Crystal  Functional  Interface energy [J/m²]
Zr2Rh on 4H-SiC(0001)  ML-DFT-r2SCAN  0.84
diamond(001) covered by IrGe  ML-DFT-r2SCAN  3.95
3C-SiC(110) covered by CuAl<sub>2</sub>  ML-DFT-r2SCAN  2.06
Mo3Ga on AlGaN2(000-1)  ML-DFT-r2SCAN  1.91
AlP(001) covered by Mg  ML-DFT-r2SCAN  0.23
InGaAs<sub>2</sub>(001) covered by Mo<sub>3</sub>P  ML-DFT-r2SCAN  1.06
SiGe(110) covered by LaZn<sub>4</sub>  ML-DFT-r2SCAN  0.38
Ga<sub>2</sub>AsP(001) covered by AuZn  ML-DFT-r2SCAN  0.73
Ge(001) covered by Re<sub>2</sub>P  ML-DFT-r2SCAN  1.44
InAlP<sub>2</sub>(001) covered by PdGa<sub>5</sub>  ML-DFT-r2SCAN  0.37
SiGe(110) covered by Nb<sub>2</sub>Se  ML-DFT-r2SCAN  0.58
ZnO(000-1) covered by ScGa  ML-DFT-r2SCAN  -5.35
CdS(0001) covered by Be  ML-DFT-r2SCAN  0.85
SiGe(001) covered by Ni<sub>2</sub>Ge  ML-DFT-r2SCAN  0.74
AlGaN<sub>2</sub>(10-10) covered by Co<sub>2</sub>Si  ML-DFT-r2SCAN  2.37
IrSn2 on InP(110)  ML-DFT-r2SCAN  0.86